Estimates, from a fitted model

Columns: ML-estimated band gap energy [eV]; ML-estimated formation enthalpy [eV/atom]; ML-estimated high-frequency dielectric constant
copper zinc oxide (Cu1.5Zn0.5O), 1.86, -0.76, 7.0
Sn4Sb2I3, 0.91, -0.32, 15.9
thallium tin iodide (Tl2SnI6), 1.64, -0.55, 6.1
strontium bismuth oxide (Sr3BiO), 0.92, -1.77, 8.2
Cs3Sb0.22Bi1.78Br9, 2.55, -1.35, 4.21
Rb7V2GeAuS11, 1.74, -1.14, 4.10
Zn3O4P, 4.00, -2.00, 3.39
KSnAsS4, 2.11, -0.65, 5.3